Estimates, from a fitted model

For each compound: ML-estimated bulk modulus K [gigapascals]; ML-estimated Young's modulus E [GPa]
Rb4Zr3Se15: 22.4 31
gallium gold chloride (Ga2Au5Cl21) [P41212, tetragonal]: 11.0 14
holmium indium oxide (HoInO4): 181 180
Ir0.09Zn0.91 intermetallic: 101 120
Ce4Zn2Sn5 intermetallic: 64 90
gadolinium barium aluminum oxide (Gd2BaAl2O7): 155 230
Ti3S: 141 160
Ni(BrO3)2: 32.0 52